Crystal & Space group & Method & Static dielectric constant \\
\hline
CdK4Cl6 & R-3c & ML-r2SCAN and r2SCAN+rVV10 & 5.95 \\